Neural-network predictions for known or invented materials (not calculations)

largely disordered La/a-HfSiO$_4$; ML-r²SCAN (remark: a learned potential made the glass); unrelaxed W$_{sep}$ 3.18 J m⁻²
crystalline Zr3MoC4 on amorphous Al2O3; ML-r²SCAN (remark: a learned potential made the glass); unrelaxed W$_{sep}$ 1.41 J m⁻²
crystalline Ti$_3$TaC$_4$/a-HfO$_2$, with 4.5 O/nm² at the interface; ML-r²SCAN (remark: a learned potential made the glass); unrelaxed W$_{sep}$ 3.40 J m⁻²
V/a-HfSiO$_4$; ML-r²SCAN (remark: a learned potential made the glass); unrelaxed W$_{sep}$ 2.49 J m⁻²
crystalline Ta3Pt on amorphous ZrO2 with 4.5 O/nm² between them; ML-r²SCAN (remark: a learned potential made the glass); unrelaxed W$_{sep}$ 3.73 J m⁻²
crystalline Ni$_3$Pt/a-HfO$_2$; ML-r²SCAN (remark: a learned potential made the glass); unrelaxed W$_{sep}$ 1.53 J m⁻²
crystalline HfAlN2 on amorphous Al2O3 with 2 O/nm² between them; ML-r²SCAN (remark: a learned potential made the glass); unrelaxed W$_{sep}$ 3.48 J m⁻²
GeHf/a-ZrO$_2$; ML-r²SCAN (remark: a learned potential made the glass); unrelaxed W$_{sep}$ 2.39 J m⁻²
Ca$_3$Ti/a-HfSiO$_4$, with 7 O/nm² at the interface; ML-r²SCAN (remark: a learned potential made the glass); unrelaxed W$_{sep}$ 2.45 J m⁻²
W$_3$Ga/a-HfO$_2$, with 2 O/nm² at the interface; ML-r²SCAN (remark: a learned potential made the glass); unrelaxed W$_{sep}$ 2.43 J m⁻²
crystalline Zr$_3$VN$_4$/a-ZrO$_2$, with 4.5 O/nm² at the interface; ML-r²SCAN (remark: a learned potential made the glass); unrelaxed W$_{sep}$ 5.16 J m⁻²
Co3Rh on amorphous HfSiO4 with 7 O/nm² between them; ML-r²SCAN (remark: a learned potential made the glass); unrelaxed W$_{sep}$ 1.41 J m⁻²
BaGa/a-SiO$_2$; ML-r²SCAN (remark: a learned potential made the glass); unrelaxed W$_{sep}$ 2.10 J m⁻²
Hf3V on amorphous Al2O3 with 2 O/nm² between them; ML-r²SCAN (remark: a learned potential made the glass); unrelaxed W$_{sep}$ 3.58 J m⁻²
Lu$_3$Ti/a-ZrO$_2$; ML-r²SCAN (remark: a learned potential made the glass); unrelaxed W$_{sep}$ 4.90 J m⁻²
largely disordered V$_3$Pb/a-HfO$_2$, with 7 O/nm² at the interface; ML-r²SCAN (remark: a learned potential made the glass); unrelaxed W$_{sep}$ 2.53 J m⁻²
Os$_3$Ti/a-HfO$_2$, with 7 O/nm² at the interface; ML-r²SCAN (remark: a learned potential made the glass); unrelaxed W$_{sep}$ 3.23 J m⁻²
MoW on amorphous Al2O3; ML-r²SCAN (remark: a learned potential made the glass); unrelaxed W$_{sep}$ 2.34 J m⁻²
Ba3Ca on amorphous Al2O3; ML-r²SCAN (remark: a learned potential made the glass); unrelaxed W$_{sep}$ 2.54 J m⁻²
crystalline Hf$_3$Ga/a-Al$_2$O$_3$; ML-r²SCAN (remark: a learned potential made the glass); unrelaxed W$_{sep}$ 3.69 J m⁻²
Tl$_3$Ta/a-ZrO$_2$; ML-r²SCAN (remark: a learned potential made the glass); unrelaxed W$_{sep}$ 0.49 J m⁻²
Zn$_3$Ni/a-Al$_2$O$_3$, with 7 O/nm² at the interface; ML-r²SCAN (remark: a learned potential made the glass); unrelaxed W$_{sep}$ 2.90 J m⁻²
Hf$_3$Al/a-Al$_2$O$_3$, with 4.5 O/nm² at the interface; ML-r²SCAN (remark: a learned potential made the glass); unrelaxed W$_{sep}$ 2.81 J m⁻²
crystalline Pd3Zr on amorphous Al2O3 with 4.5 O/nm² between them; ML-r²SCAN (remark: a learned potential made the glass); unrelaxed W$_{sep}$ 3.38 J m⁻²
largely disordered Pb$_3$Sn/a-HfO$_2$, with 4.5 O/nm² at the interface; ML-r²SCAN (remark: a learned potential made the glass); unrelaxed W$_{sep}$ 2.63 J m⁻²
crystalline Be/a-SiO$_2$; ML-r²SCAN (remark: a learned potential made the glass); unrelaxed W$_{sep}$ 1.13 J m⁻²
V$_3$Zr/a-SiO$_2$; ML-r²SCAN (remark: a learned potential made the glass); unrelaxed W$_{sep}$ 2.73 J m⁻²
largely disordered Be$_3$Sc/a-Al$_2$O$_3$; ML-r²SCAN (remark: a learned potential made the glass); unrelaxed W$_{sep}$ 3.80 J m⁻²
crystalline IrZn/a-Al$_2$O$_3$; ML-r²SCAN (remark: a learned potential made the glass); unrelaxed W$_{sep}$ 1.41 J m⁻²
NbCa on amorphous SiO2; ML-r²SCAN (remark: a learned potential made the glass); unrelaxed W$_{sep}$ 2.74 J m⁻²
RuY/a-Al$_2$O$_3$, with 4.5 O/nm² at the interface; ML-r²SCAN (remark: a learned potential made the glass); unrelaxed W$_{sep}$ 2.98 J m⁻²
HfCr/a-HfO$_2$; ML-r²SCAN (remark: a learned potential made the glass); unrelaxed W$_{sep}$ 3.68 J m⁻²